Surrogate-model predictions

| formula | space group | case | functional | remark | result |
|---|---|---|---|---|---|
| diamond cubic Si | Fd-3m, No. 227 | substitutional Ga atom complexed with K in an interstitial position | ML-predicted HSE06 | - | binding energy of the complex (isolated defects minus complex) for neutral defects 1.74 eV |
| sapphire (Al$_2$O$_3$) | - | substitutional Fe impurity at the Al site complexed with H in an interstitial position | surrogate HSE06 | shallow levels aren't counted | (2+/+) thermodynamic transition level above the valence band edge 0.7 eV |
| zinc-blende GaAs | F-43m | Mo on Ga's site next to Sc on Ga's site | ML-predicted HSE06 | - | binding energy of the complex (isolated defects minus complex) for Mo$_{\mathrm{Ga}}^{2+}$ + Sc$_{\mathrm{Ga}}^{0}$ ⇌ (Mo$_{\mathrm{Ga}}$-Sc$_{\mathrm{Ga}}$)$^{2+}$ 0.02 eV |
| SiC | P63mc | Zr migration by the interstitial mechanism, 4H, charge +2 | ML-estimated r2SCAN | - | migration barrier 2.32 eV |
| HfO2 | Pca21 | Cu on Hf's site next to Y on Hf's site | ML-estimated HSE06 | - | binding energy of the complex (isolated defects minus complex) for Cu$_{\mathrm{Hf}}^{-}$ + Y$_{\mathrm{Hf}}^{-}$ ⇌ (Cu$_{\mathrm{Hf}}$-Y$_{\mathrm{Hf}}$)$^{2-}$ 0.27 eV |
| zinc-blende BN | F-43m, No. 216 | migration of the Co interstitial, charge state +2 | estimated HSE06 | - | migration barrier 1.85 eV |
| alpha-GaN | - | Cl in an interstitial position complexed with Fe in an interstitial position | ML-HSE06 | shallow levels aren't counted | (3+/2+) thermodynamic transition level above the valence band edge 0.43 eV |
| m-ZrO$_2$ | - | substitutional La impurity at the Zr site complexed with C in an interstitial position | ML-predicted HSE06 | shallow levels aren't counted | (3+/0) thermodynamic transition level above the valence band edge 2.97 eV |
| α-quartz SiO$_2$ | - | substitutional Ag impurity at the Si site complexed with a substitutional Sn impurity at the Si site | ML-predicted HSE06 | shallow levels aren't counted | (-/2-) thermodynamic transition level above the valence band edge 3.42 eV |
| wurtzite AlN | - | substitutional Ba impurity at the Al site complexed with Cr in an interstitial position | ML-HSE06 | - | binding energy of the complex (isolated defects minus complex) for Ba$_{\mathrm{Al}}^{0}$ + Cr$_{\mathrm{i}}^{2+}$ ⇌ (Ba$_{\mathrm{Al}}$-Cr$_{\mathrm{i}}$)$^{2+}$ 1.62 eV |